The numbers that follow are not calculations or measurements: all are machine-learned estimates of what the specified method would give. Some random noise has been added.

Within ML-estimated r²SCAN, the segregation energy per atom (most stable interface position minus a position inside the semiconductor) for one zinc atom in place of a host Si atom at the boundary between SiGe(110) and a film of Hf2Cu (remark: an idealized interface) comes to about -1.30 eV.
Q: What is the ML-estimated r²SCAN interface segregation energy for one oxygen atom in an interstitial position in the interfacial region of LaH2 (relaxed from COD 1538926)/Si(111) (remark: an idealized interface)? A: about -2.1 eV.
Note that the ML-estimated r²SCAN segregation energy (energy change on moving the dopant from inside the semiconductor to its most stable interface site) for an interface between Pb (fcc) and SiGe(110) containing a substitutional tellurium atom (remark: an idealized interface) is -3.14 eV.
ML-estimated r²SCAN puts the interfacial segregation energy for one sulfur atom in an interstitial position located at the Si(110)/Ni2Ge (Co2Si type) boundary (remark: an idealized interface) at -2.3 eV.
As for beryllium substituting for Si at the boundary between Si(111) and a film of NbAu2 (remark: an idealized interface), the segregation energy per atom (most stable interface position minus a position inside the semiconductor) with ML-estimated r²SCAN comes out at -1.7 eV.
When the ZrSi2/Si(110) interface with a substitutional tin atom (remark: an idealized interface) is treated with ML-estimated r²SCAN, the best-site segregation energy (interface minus semiconductor interior) is about -0.1 eV.
